Surrogate-model predictions

Formula	Theory	Remark	Work of separation [J/m^2]
RuAl(110) bonded to GaN(11−20) (wurtzite type)	surrogate r2SCAN+rVV10	this method failed its lab check	2.4
hexagonal YCu5(10-10) on a tetragonal AgYTe2(100) substrate	surrogate r2SCAN+rVV10	this method failed a lab check: work of separation	1.6